# Values estimated by a neural network for materials that may not exist (not simulated directly)

| formula | symmetry | theory | high-frequency polarizability α∞ [Å³ per formula unit] |
|---|---|---|---|
| Rb5Ga3F14 | P4/mnc, No. 128 | ML-HSE06 | 21.8 |
| Rb2Na4Tl2CuSb3 | P-4m2, No. 115 | ML-HSE06 | 57.0 |
| KInBr4 | P212121 | ML-HSE06 | 20.0 |
| Lu2GeO5 | Pnma, No. 62 | ML-r²SCAN | 11.5 |
| CrIrF6 | R-3, No. 148 | ML-r2SCAN+U and HSE06 | 9.4 |
| PdGeTeO6 | P312, No. 149 | ML-HSE06 | 12.9 |
| MgIr2Se4 | Fd-3m, No. 227 | ML-r²SCAN | 27.6 |
| Tl5NpO6 | C2/m, No. 12 | ML-HSE06 | 33.7 |
| CuCa2(PO4)2 | P-1, No. 2 | ML-r2SCAN and HSE06 | 14.4 |
| Na2Zn2TiS4 | I-42m, No. 121 | ML-HSE06 | 25.6 |
| Bi2O(CO3) | P2_12_12_1, No. 19 | ML-HSE06 | 14.4 |
| Zn5CuO6 | C2/m, No. 12 | ML-HSE06 | 14.7 |
| Mn3TiO6 | P1, No. 1 | ML-r2SCAN+U and HSE06 | 16.9 |
| Hf3Si2O15 | P2_1/c, No. 14 | ML-HSE06 | 24.5 |
| K2MgTiS4 | I-4, No. 82 | ML-r²SCAN | 25.4 |
| NiCrV4O12 | P1, No. 1 | ML-HSE06 | 32.9 |
| CaBiO(PO4) | P-1, No. 2 | ML-HSE06 | 11.9 |
| AgGeNbO5 | P2_1/c, No. 14 | ML-r²SCAN | 13.4 |
| BaLaCrTiO6 | Pc, No. 7 | ML-HSE06 | 17.3 |
| Mg2Cr2S5 | Pmc2_1, No. 26 | ML-r2SCAN and r2SCAN+rVV10 | 27.1 |
| NiPtO3 | Pc, No. 7 | ML-HSE06 | 8.5 |
| CaAu2F8 | I422, No. 97 | ML-HSE06 | 12.7 |
| Ca4AlTaO8 | P21/c | ML-r²SCAN | 20.0 |
| AgScZrS4 | Imma, No. 74 | ML-HSE06 | 24.7 |